Q: What does ML-DFT (r2SCAN) give for Zr4PtGa4 (space group C2/m, no. 12)?
A: The ρ(300 K) is 54 micro-ohm cm.

Task: estimate the ML-DD-RSH-CAM result for Ce on Pd's site in Nb2Pd3S8 (space group Pbam) (remark: further charges may be stable).
Answer: (+1/0) defect level above the top of the valence band 0.92 eV

Q: What does an ML model of a dielectric-dependent hybrid + SOC give for Ba0.5Pb0.5Hf0.25Sn0.75O3/YInO3 on Ba0.5Pb0.5Hf0.25Sn0.75O3(001) (remark: this method failed a lab check)?
A: The VBM of Ba0.5Pb0.5Hf0.25Sn0.75O3 relative to YInO3 is -0.04 eV.

Task: estimate the ML model of the study of adsorption in HSE06 (starting from r²SCAN+rVV10's structures) result for a (100) slab of SrMn3S4 (space group P2/c, no. 13).
Answer: adsorption energy E_ads of S at the HSE06 level 0.16 eV